aluminum(111)/La-terminated X1 oxyorthosilicate-structured lanthanum oxyorthosilicate (010) by ML-r2SCAN+rVV10 -> equilibrium interfacial distance d$_0$ 2.14 Å
copper(111)/Sr-terminated orthorhombic perovskite-structured strontium stannate (010) by ML-r2SCAN+rVV10 -> equilibrium interfacial distance d$_0$ 2.46 Å
nickel(001)/rock salt-structured zirconium carbide (001) by ML-r2SCAN+rVV10 -> equilibrium interfacial distance d$_0$ 1.78 Å
potassium(110)/zircon-structured yttrium orthovanadate (110) by ML-r2SCAN+rVV10 -> equilibrium interfacial distance d$_0$ 1.86 Å